glassy lead lanthanum zirconium silicon oxide (Pb0.36La0.3Zr0.21Si0.13O1.49) | ML-r2SCAN with HSE06's shift (remark: a learned potential made the glass; this method failed a lab check) | predicted Tauc gap: 3.29 eV
Ba2SeS (space group R-3m, #166), (10-14)-oriented surface, from the bulk band edges | ML-r2SCAN+rVV10 | ionization energy: 4.58 eV